{"formula": "cubic Nb₃Ge(110)/tetragonal CaMoO₄(101)", "xc": "ML-r2SCAN+rVV10", "remark": "this method failed a lab check", "interfacial work of separation [J/m^2]": 2.1}
{"formula": "In3C2", "sg": "I4/mmm", "case": "neutral C vacancy, C-rich", "xc": "ML-r²SCAN", "E_form [eV]": 0.6}
{"formula": "CoFe₃Rh₈O₁₆", "sg": "P3m1, no. 156", "xc": "ML-r2SCAN+U", "effective mass of a hole (m*_h) [m_e]": 8}
{"formula": "LaNd₂Y₃S₃O₆", "sg": "P4mm, no. 99", "xc": "ML-r²SCAN", "ε_inf": 5.1}
{"formula": "amorphous B52La37Al11 oxide", "xc": "ML-r²SCAN", "remark": "a learned potential made the glass", "static dielectric constant": 12}
{"formula": "USe₂I₆ (110) surface", "sg": "P4̄2c, no. 112", "case": "from the bulk band edges", "xc": "ML-HSE06", "IP [eV]": 6.8}
{"formula": "cubic NaBr(100)/rhombohedral Bi₂Te₃(0001)", "xc": "ML-r2SCAN+rVV10", "remark": "this method failed a lab check", "interfacial work of separation [J/m^2]": 0.2}
{"formula": "amorphous In70Sn19Si11 oxide", "xc": "ML-r2SCAN+rVV10", "remark": "a learned potential made the glass", "formation energy E_f [eV atom⁻¹]": -1.9}
{"formula": "amorphous Si67La30Sc3 oxynitride with 35% N", "xc": "an ML model of a learned potential", "density (d) [g cm⁻³]": 4.1}
{"formula": "amorphous W59Nb41 oxide", "xc": "ML-r2SCAN+rVV10", "remark": "a learned potential made the glass", "mass per unit volume [g cm⁻³]": 4.7}
{"formula": "Co3Zn3O", "sg": "Fd-3m", "case": "(110) surface", "xc": "ML-r²SCAN", "E_surf [J/m^2]": 1.4}
{"formula": "cubic SrTl(111)/orthorhombic Cd₂GeAs₄(001) interface, lattice match 2", "xc": "ML-r2SCAN+rVV10 with HSE06 band edges", "remark": "this method failed a lab check", "electron injection barrier [eV]": 0.5}
{"formula": "germanium(IV) oxide", "sg": "P3₂21, no. 154", "case": "Cr-for-Ge substitution", "xc": "ML-HSE06", "remark": "further charges may be stable", "charge-state transition level (0/-1) referenced to the VBM [eV]": 4.6}
{"formula": "Ba₃Sr₈Ca", "sg": "P3̄1m, no. 162", "xc": "ML-r²SCAN", "ΔH_f [eV atom⁻¹]": 0.0}
{"formula": "anti-ThCr2Si2-type Gd₂BiO₂(001)/cubic GeTe(100) interface", "xc": "ML-r2SCAN+rVV10 with HSE06 band edges", "remark": "this method failed a lab check; 4f levels left out", "electron injection barrier [eV]": 0.2}
{"formula": "Na₃Bi₂LaS₆", "sg": "C2/m, no. 12", "xc": "ML-r²SCAN", "electron effective mass m* [m_e]": 0.6}